A fitted model's guesses for real and hypothetical materials (not simulated directly).

ML-HSE06 gives NaCdScSe3 [Cmcm] an estimated band gap of 2.43 eV. ML-HSE06 gives NiGa2Sb3 [P21/m] an estimated band gap of 0.00 eV. ML-GW (G0W0 from r2SCAN) gives HgAlPS [Pca21] an estimated band gap of 2.50 eV. ML-HSE06 predicts that K2B12H12 [Fm-3] has an estimated band gap of 6.91 eV. ML-HSE06 predicts that Cs4BaCl6 [R-3c] has an estimated band gap of 6.34 eV. ML-HSE06 with spin-orbit coupling predicts that Zr3As3Te [I-43m] has an estimated band gap of 0.00 eV. ML-HSE06 gives Mn2Sc2SiO12 [P-1] an estimated band gap of 1.95 eV. ML-HSE06 gives Si2P3H [Cmc21] an estimated band gap of 2.23 eV. ML-HSE06 predicts that Li4Cu3Ni3Te2O16 [C2] has an estimated band gap of 1.78 eV. ML-HSE06 gives Ca6HfGe10Se16S2 [Fm-3m] an estimated band gap of 1.39 eV. ML-QSGW gives AgCuTlAlTe4 [I-4] an estimated band gap of 0.81 eV. ML-DD-RSH-CAM with spin-orbit coupling gives CdBe4I10 [P1] an estimated band gap of 5.20 eV. ML-HSE06 gives BaBe2Ge2O7 [Pmn21] an estimated band gap of 6.13 eV. ML-HSE06 predicts that Bi3SbSe3 [P213] has an estimated band gap of 0.91 eV. ML-HSE06 predicts that Ti6NiRu2O12 [C2/m] has an estimated band gap of 0.32 eV. ML-HSE06 gives Cd3Gd2SiS4 [C2/m] an estimated band gap of 0.49 eV. ML-HSE06 gives Rb4ZnSeTe2 [P21/c] an estimated band gap of 2.62 eV. ML-HSE06 predicts that CuHfGeS4 [Imma] has an estimated band gap of 0.00 eV. ML-HSE06 predicts that InGaGe3Se6S3 [P63/mmc] has an estimated band gap of 1.80 eV. ML-HSE06 predicts that Cr15GaZr16O56 [R-3m] has an estimated band gap of 3.84 eV. ML-HSE06 predicts that CuAl5Te8 [P-4] has an estimated band gap of 1.92 eV. ML-HSE06 predicts that Bi2SbP [R3m] has an estimated band gap of 0.00 eV. ML-HSE06 with spin-orbit coupling gives NaZnAgPoAt2 [Fmm2] an estimated band gap of 0.78 eV. ML-DD-r2SCANH gives CsSmZn5Te6S [Cmcm] (remark: 4f levels left out) an estimated band gap of 2.26 eV.